Rough figures, taken from calculations and perturbed at random

Within approximate r2SCAN, the 0 state of Pt_i in C (space group Fd-3m) (diamond-cubic) is found to have a hopping barrier for long-range diffusion (in all three dimensions) of 4.9 eV.

Within approximate HSE06, Zr occupying one Al site and Zn at a site normally held by Al side by side in corundum (Al2O3) is found to have a charge-conserving binding energy for Zn_Al(0) + Zr_Al(+1) → Zn_Al–Zr_Al(+1) of 0.52 eV.

F on O's site next to Mo on In's site in bixbyite In2O3 was studied in approximate HSE06, where its binding energy for E_F pinned at the host's own trapped hole's level equals -0.84 eV.

Within approximate HSE06, the Cl_O-Y_Zr pair in monoclinic ZrO2 is found to have a transition level above valence band (0/-1) of 4.91 eV.

Within approximate HSE06, a complex of P at a Si site and a C_i interstitial in 4H-SiC is found to have a binding energy associated with P_Si(+1) + C_i(+1) → P_Si–C_i(+2) of -0.2 eV.

Ga on Al's site next to interstitial H in w-AlN was studied in approximate HSE06, where its energy released by the reaction Ga_Al(0) + H_i(+1) → Ga_Al–H_i(+1) equals -0.26 eV.

C on Si's site next to interstitial Cl in diamond cubic Si was studied in approximate HSE06 (remark: the host may rearrange around C_Si–Cl_i(0)), where its binding energy of the neutral pair equals 0.28 eV.

Al on Hf's site next to Ca on Hf's site in monoclinic HfO2 was studied in approximate HSE06 (remark: the host may rearrange around Al_Hf–Ca_Hf(0); the host may rearrange around Al_Hf–Ca_Hf(-1)), where its transition level above valence band (0/-1) equals 0.84 eV.

Within approximate HSE06, the La-on-Hf substitution next to Y substituting for Hf in hafnon, HfSiO4 is found to have a ε(0/-1) referenced to the valence band edge of 0.25 eV.

Within approximate r2SCAN, diffusing Ga interstitials with charge +1 in zinc-blende BAs (remark: r2SCAN's barrier changed by -0.38 eV from the smaller supercell to the larger, so it may not be converged in the cell's size; In r2SCAN a form with the displaced host atom further from the guest, or the host further rearranged, lies up to 0.8 eV below the lowest compact form; The lowest form's or the saddle's largest moves, in the smaller cell and then in HSE06, add up to over 0.8 Å, so HSE06's value is less sure) is found to have a migration barrier (in all three dimensions) of 1.03 eV.

The 1NN complex of the Nb-on-Ti substitution with a vacant O site in rutile TiO2 was studied in approximate HSE06 (remark: sensitive to the host's soft mode), where its complex binding energy with E_F at the host's own trapped electron's level equals -0.54 eV.

Within approximate r2SCAN, Ga migration by the vacancy mechanism in ZnTe (space group F-43m) (zinc-blende, on Zn's site, paired with a vacancy of Zn, charge -1) is found to have a diffusion barrier (in all three dimensions) of 1.68 eV.